Sn2Bi2NaRbO8 (P21) was studied in ML-r2SCAN+rVV10, without spin-orbit coupling, averaged at 300 K, over all directions, where its direction-averaged hole mass equals 4.2 m_0.
Within ML-r2SCAN+U, CrP2O6 (I4/mmm) is found to have a hole effective mass mh* of 7.1 m_0.